Surrogate-model predictions for known or invented materials:

hexagonal B6DyV2 (0001) (P6/mmm) was studied in ML-r2SCAN meta-GGA, where its WF equals 3.26 eV.
trigonal LiO6SbTe (P-31c) was studied in ML-r2SCAN meta-GGA, where its ε_∞ equals 3.43.
Within ML-r2SCAN meta-GGA, monoclinic Cu5Ni6Ta (P2/m) is found to have a plasma energy ħω_p of 3.47 eV.
Within ML-r2SCAN meta-GGA, TiCuAl4 (I4/mmm) is found to have a predicted E_gap of 0.00 eV.
Within ML-r2SCAN meta-GGA, rhombohedral CuO12P3TiZn (R3c) is found to have a bulk modulus of 148 GPa.
Within ML-GGA-PBEsol, orthorhombic InNi6PdSe4Sr2 (Cmcm) is found to have a bulk modulus of 92 GPa.
The (100) surface of Ba7SiN6 (Pbcn) was studied in ML-r2SCAN meta-GGA, where its γ_surf equals 0.53 J/m^2.
monoclinic As2BCs4P (112) (C2/c) (from the bulk band edges) was studied in ML-HSE06 hybrid DFT, where its VBM depth below vacuum equals 2.18 eV.
TiCo3 on Si(001) was studied in ML-r2SCAN with HSE06 band edges (remark: this method failed a lab check), where its Schottky barrier height for electrons equals 0.47 eV.
Within ML-r2SCAN meta-GGA, orthorhombic AlCaFeO5Sr (P212121) is found to have an effective mass of a hole (m*_h) of 1.88 m_e.
Within ML-r2SCAN meta-GGA, cubic AuSTl (P-43m) is found to have an electronic part of the relative permittivity at the r²SCAN level of 8.7.
B2O3 (Imm2) was studied in ML-r2SCAN meta-GGA, where its electronic part of the relative permittivity at the r²SCAN level equals 2.96.